Estimates, from a fitted model

# ML-estimated optical dielectric constant; ML-estimated fundamental gap [eV]; ML-estimated static dielectric constant; ML-estimated bulk modulus [gigapascals]
BiAsF₈ 2.39, 5.17, 10.1, 24.4
Cd₂TeO₄ 4.10, 3.42, 11.4, 59
TbGaFe6Ti3O18 5.5, 1.90, 28.2, 193
Sn₂Ti₂Hf₂Y₂O₁₅ 4.43, 3.58, 24.4, 171
CeIn6Hg15Te26 11.4, 0.72, 19.1, 29.9
Mg₂Rb₃Cl₇ 2.60, 7.44, 6.6, 26.6
FeV₂Dy₂Rb₃O₁₁ 3.60, 1.95, 11.9, 74
Ca₂BaRb₂F₈ 2.04, 10.19, 7.9, 46.4